Machine-learning estimates, not calculations

{"formula": "4H-SiC", "sg": "P63mc", "case": "interstitial Co next to interstitial Co", "xc": "estimated HSE06", "E_b for (Coᵢ–Coᵢ)• formed from Coᵢ× + Coᵢ• (> 0 is attractive) [eV]": 0.61}
{"formula": "baddeleyite-type HfO₂", "case": "complex of an indium-on-hafnium substitution and interstitial chromium (In_{Hf}–Crᵢ)", "xc": "surrogate HSE06", "E_b for (In_{Hf}–Crᵢ)•• formed from In_{Hf}′ + Crᵢ••• (> 0 is attractive) [eV]": 1.11}